Surrogate-model predictions

theta-Al2O3, first-neighbour pair formed by the F-on-O substitution and a single P atom replacing O by ML-predicted HSE06 (remark: shallow levels aren't counted) -> thermodynamic charge transition level (+2/+1) from the valence band 1.96 eV
wurtzite GaN, 1NN complex of a single Mn interstitial with Li at an interstitial site by ML-predicted HSE06 (remark: shallow levels aren't counted) -> thermodynamic charge transition level (+2/+1) from the valence band 1.9 eV
β-Si3N4, K substituting for Si next to one Zr atom in place of a host Si atom by estimated HSE06 (remark: shallow levels aren't counted) -> thermodynamic -1/-2 level above the valence band 2.49 eV
ferroelectric orthorhombic HfO2, nearest-neighbor pair of a Be atom at an interstitial site and a Lu_Hf substitution by ML-HSE06 (remark: shallow levels aren't counted) -> transition level above valence band (+1/-1) 4.51 eV
BN (F-43m), single In atom replacing B adjacent to substitutional Zn on the B site by estimated HSE06 (remark: shallow levels aren't counted) -> thermodynamic +1/0 level above the valence band 0.37 eV
HfZrO4 (Pc), substitutional Br on the O site as a nearest neighbour of Ga occupying one Hf site, an ordered alloy by estimated HSE06 (remark: shallow levels aren't counted) -> 0/-2 ionization level above the VBM 5.02 eV
wurtzite ZnO, 1NN complex of Nb on the Zn sublattice with the Ge-on-Zn substitution by surrogate HSE06 (remark: shallow levels aren't counted) -> ε(+3/+2) above the valence band maximum 1.72 eV
fluorite CaF2, carbon in place of one fluorine atom paired with an extra, interstitial potassium atom by estimated HSE06 (remark: shallow levels aren't counted) -> 0/-1 level relative to the VBM 6.12 eV
4H-SiC, Zn_Si-O_i pair by estimated HSE06 (remark: shallow levels aren't counted) -> transition level above valence band (+1/0) 0.27 eV
α-BeO, nearest-neighbour pair of a single I atom replacing O and F substituting for O by ML-predicted HSE06 (remark: shallow levels aren't counted) -> transition level above valence band (+2/0) 6.62 eV
zinc-blende BAs, nearest-neighbour configuration of Al on the B sublattice and the Si_As substitutional defect by ML-HSE06 (remark: shallow levels aren't counted) -> transition level above valence band (0/-1) 0.2 eV
2H-MoS2, complex of Al on the Mo site and a vacant Mo site by surrogate HSE06 (remark: shallow levels aren't counted) -> (-2/-3) level measured from the valence band maximum 0.83 eV
hafnon, HfSiO4, Nb substituting for Hf beside Lu at a Si site by surrogate HSE06 (remark: shallow levels aren't counted) -> transition level above valence band (+2/+1) 0.26 eV
zinc-blende GaP, complex of W on the Ga sublattice and C substituting for Ga at nearest-neighbour separation by estimated HSE06 (remark: shallow levels aren't counted) -> ε(-1/-2) − E_V 2.19 eV
bixbyite Sc2O3, Sn occupying one Sc site immediately neighbouring substitutional Sc on the O site by ML-predicted HSE06 (remark: shallow levels aren't counted) -> ε(+2/+1) above the valence band maximum 3.75 eV
α-quartz SiO2 (P3221), Ga in place of one O atom next to a N_O substitution by estimated HSE06 (remark: shallow levels aren't counted) -> ε(0/-1) referenced to the valence band edge 5.54 eV
bulk 2H-WSe2, C on W's site next to Re on W's site by ML-HSE06 (remark: shallow levels aren't counted) -> 0/-1 level relative to the VBM 0.61 eV
bixbyite Y2O3, Zn at a site normally held by Y and a single Te atom replacing O side by side by surrogate HSE06 (remark: shallow levels aren't counted) -> transition level above valence band (+5/+3) 0.18 eV
anatase TiO2, magnesium atom occupying a titanium site next to a sulfur atom occupying an oxygen site by surrogate HSE06 (remark: shallow levels aren't counted) -> 0/-2 level, VBM-referenced 2.49 eV
zinc-blende GaAs (F-43m), Mg_Ga-P_Ga pair by ML-HSE06 (remark: shallow levels aren't counted) -> energy of the +1/0 transition above the valence band top 1.1 eV
cuprite Cu2O, Ba on the Cu sublattice and substitutional Mo on the Cu site side by side by ML-predicted HSE06 (remark: shallow levels aren't counted) -> transition level above valence band (+1/0) 2 eV
monoclinic ZrO2, Nb at a site normally held by Zr with a single Nb atom replacing Zr as its nearest neighbour by estimated HSE06 (remark: shallow levels aren't counted) -> +1/0 level relative to the VBM 3.78 eV
2H-WS2 (P63/mmc), La_W-Mo_W pair by ML-estimated HSE06 (remark: shallow levels aren't counted) -> position of the -1/-2 level above the VBM 0.98 eV
crystalline InGaZnO4, with Ga and Zn ordered in rows, Mg on the Zn sublattice directly beside the S-on-O substitution by ML-predicted HSE06 (remark: shallow levels aren't counted) -> ε(+4/+2) referenced to the valence band edge 0.57 eV